Rough figures, taken from calculations and perturbed at random

[approximate r2SCAN] wurtzite beryllium oxide in #186, diffusion of interstitial arsenic, q=-1: migration barrier (in all three dimensions) = 1.3 eV
[approximate r2SCAN] rhombohedral LAO in #167, diffusion of interstitial fluorine, q=-1: migration barrier (in all three dimensions) = 0.62 eV
[approximate HSE06] zinc blende gallium antimonide in #216, diffusion of interstitial nitrogen, q=0, unpaired electrons: 1 (remark: The search reached its limit of time before it had tried every likely hop, so a lower path is likelier than usual; The final single points moved r2SCAN's barrier by +0.23 eV, so it depends on the k-points, or on which electronic state a run finds): migration barrier (in all three dimensions) = 1.12 eV
[approximate r2SCAN] zircon-type hafnium silicate in #141, diffusion of oxygen-site chlorine via oxygen vacancies, q=+3: migration barrier (in all three dimensions) = 3.43 eV
[approximate r2SCAN] bixbyite indium(III) oxide in #206, diffusion of interstitial fluorine, q=-1: migration barrier (in all three dimensions) = 1.75 eV
[approximate r2SCAN] zinc blende ZnSe in #216, diffusion of interstitial zirconium, q=+1, unpaired electrons: 3 (remark: The search reached its limit of time before it had tried every likely hop, so a lower path is likelier than usual; If the spin changes on the way, to 1 unpaired electrons, the barrier in r2SCAN could be as low as 0.78 eV): migration barrier (in all three dimensions) = 1.54 eV
[approximate HSE06] bixbyite scandia in #206, diffusion of scandium-site lanthanum via scandium vacancies, q=-3: migration barrier (in all three dimensions) = 3.24 eV
[approximate r2SCAN] InP in F-43m, Si migration by the vacancy mechanism, zinc-blende, on In's site, paired with a vacancy of In, charge -2: migration barrier (in all three dimensions) = 3.04 eV
[approximate r2SCAN] bcc tantalum in #229, diffusion of tantalum-site manganese via tantalum vacancies: migration barrier (in all three dimensions) = 1.71 eV
[approximate r2SCAN] α-quartz germania in #152, diffusion of interstitial potassium, q=+1: migration barrier (along [0 0 1]) = 0.17 eV
[approximate r2SCAN] zinc blende ZnTe in #216, diffusion of interstitial helium, q=0: migration barrier (in all three dimensions) = 0.68 eV
[approximate r2SCAN] zinc blende aluminum arsenide in #216, diffusion of interstitial nitrogen, q=-1: migration barrier (in all three dimensions) = 2.09 eV
[approximate r2SCAN] ordered zinc blende SiGe in #216, diffusion of interstitial fluorine, q=-1: migration barrier (in all three dimensions) = 0.66 eV
[approximate HSE06] rock salt magnesium oxide in #225, diffusion of interstitial boron, q=+3: migration barrier (in all three dimensions) = 2.05 eV
[approximate HSE06] zinc blende cadmium telluride in #216, diffusion of interstitial chlorine, q=-1: migration barrier (in all three dimensions) = 1.09 eV
[approximate HSE06] rutile tin dioxide in #136, diffusion of interstitial arsenic, q=+5: migration barrier (along [0 0 1]) = 0.69 eV
[approximate HSE06] rhombohedral yttrium oxyfluoride in #166, diffusion of interstitial potassium, q=+1: migration barrier (within the (0 0 1) plane) = 2.68 eV
[approximate HSE06] bulk 2H-tungsten disulfide in #194, diffusion of interstitial phosphorus, q=-1: migration barrier (within the (0 0 1) plane) = 2.34 eV
[approximate HSE06] diamond-cubic carbon in #227, diffusion of interstitial zinc, q=+2: migration barrier (in all three dimensions) = 1.13 eV
[approximate r2SCAN] zircon-type ZrSiO4 in #141, diffusion of interstitial molybdenum, q=+6: migration barrier (along [0 0 1]) = 1.11 eV
[approximate HSE06] tetragonal tin monoxide in #129, diffusion of interstitial argon, q=0 (remark: The lowest form's or the saddle's largest moves, in the smaller cell and then in HSE06, add up to over 0.8 Å, so HSE06's value is less sure): migration barrier (within the (0 0 1) plane) = 0.06 eV
[approximate r2SCAN] wurtzite aluminum nitride in #186, diffusion of interstitial cobalt, q=+1, unpaired electrons: 2: migration barrier (within the (0 0 1) plane) = 1.44 eV
[approximate r2SCAN] WSe2 in P63/mmc, Cu migration by the interstitial mechanism, bulk 2H, charge +1: migration barrier (within the (0 0 1) plane) = 0.03 eV
[approximate r2SCAN] Au in Fm-3m, Cu migration by the vacancy mechanism, fcc, on Au's site, paired with a vacancy of Au: migration barrier (in all three dimensions) = 0.71 eV
[approximate r2SCAN] 3C-silicon carbide in #216, diffusion of interstitial boron, q=+3: migration barrier (in all three dimensions) = 2.57 eV
[approximate r2SCAN] ZnS in F-43m, O migration by the vacancy mechanism, zinc-blende, on S's site, paired with a vacancy of S, charge +2: migration barrier (in all three dimensions) = 1.85 eV
[approximate HSE06] ordered crystalline IGZO in #10, diffusion of interstitial iron, q=+3, unpaired electrons: 5: migration barrier (along [0 1 0]) = 1 eV
[approximate r2SCAN] tetragonal STO in #140, diffusion of interstitial cobalt, q=+3, unpaired electrons: 2 (remark: If the spin changes on the way, to 4 unpaired electrons, the barrier in HSE06 could be as low as 1.76 eV): migration barrier (in all three dimensions) = 1.78 eV
[approximate HSE06] zinc blende gallium phosphide in #216, diffusion of interstitial ruthenium, q=+2 (remark: At the highest saddle the closed shell isn't the lowest electronic state; If the spin changes on the way, to 2 unpaired electrons, the barrier in r2SCAN in the smaller cell could be as low as 1.57 eV): migration barrier (in all three dimensions) = 1.91 eV
[approximate r2SCAN] β-silicon nitride in #176, diffusion of interstitial argon, q=0: migration barrier (along [0 0 1]) = 0.02 eV
[approximate HSE06] α-quartz silica in #154, diffusion of interstitial gallium, q=+3: migration barrier (along [0 0 1]) = 0.37 eV
[approximate HSE06] fluorite-type calcium fluoride in #225, diffusion of calcium-site nickel via calcium vacancies, q=-2, unpaired electrons: 2: migration barrier (in all three dimensions) = 1.68 eV